| Compound | Symmetry | Functional | Shear modulus [GPa] |
|---|---|---|---|
| NaTlTe2 | C2/c | ML-r2SCAN+rVV10 | 11.2 |
| In4C3 | R-3m | ML-DFT-r2SCAN | 58 |
| MnRuRhSn | F-43m | ML-DFT-r2SCAN | 92 |
| Li2PdPtBe4 | P4/mmm | ML-DFT-r2SCAN | 58 |
| BiFeTa2O8 | P-1 | ML-DFT-r2SCAN | 76 |
| Ca2AgO2F2 | I4/mmm | ML-DFT-r2SCAN | 47.8 |
| ZrNbGeC | P-6m2 | ML-DFT-r2SCAN | 87 |
| C13H16S5 | P21 | ML-r2SCAN+rVV10 | 4.71 |
| Bi5Sb3P2S15 | Pnma | ML-r2SCAN+rVV10 | 14.0 |
| CuMoN2 | Pmm2 | ML-DFT-r2SCAN | 96 |
| GdSn2Ga | Pnma | ML-DFT-r2SCAN | 34.4 |
| Tl3Se2S | Immm | ML-r2SCAN+rVV10 | 18.3 |
| Mg4V2O7(O3) | Imm2 | ML-DFT-r2SCAN | 31.6 |
| BaCu3SbO5 | P2/m | ML-DFT-r2SCAN | 31.4 |
| La2GaIn2 | C2/m | ML-DFT-r2SCAN | 31.4 |
| Cd2ZrTiO6 | P4mm | ML-r2SCAN+rVV10 | 60 |
| Zr4SnSe8 | R-3m | ML-r2SCAN+rVV10 | 27.6 |
| HfAs | Fm-3m | ML-DFT-r2SCAN | 65 |
| Hf2NbSn | P4/mmm | ML-DFT-r2SCAN | 58 |
| TaReSi | Ima2 | ML-DFT-r2SCAN | 128 |
| VMnIr6 | P-6m2 | ML-DFT-r2SCAN | 176 |
| K2TiO2Te | Cmcm | ML-DFT-r2SCAN | 18.2 |
| NdSmY4Sc4Fe10 | Fm-3 | ML-DFT-r2SCAN | 28.9 |
| Ca16MoSi7O32 | P1 | ML-DFT-r2SCAN | 51 |